Q: What does ML-r²SCAN with HSE06 band edges give for O on N's site in MgZrN2 (I41/amd) (remark: further charges may be stable)?
A: The transition level above valence band (+1/0) is 1.6 eV.

Q: What does ML-r²SCAN+rVV10 with HSE06 band edges give for a La dopant on a Hg site in MgHg₂Se₃ (Imm2) (remark: further charges may be stable)?
A: The transition level above valence band (+1/0) is 1.0 eV.

Task: estimate the ML-r²SCAN with HSE06 band edges result for interstitial As in SrSi₇As₁₀ (P1) (remark: further charges may be stable).
Answer: transition level above valence band (+1/0) 1.0 eV

Q: What does ML-r²SCAN with HSE06 band edges give for interstitial In in InGaO3 (R-3) (remark: further charges may be stable)?
A: The transition level above valence band (+1/0) is 3.4 eV.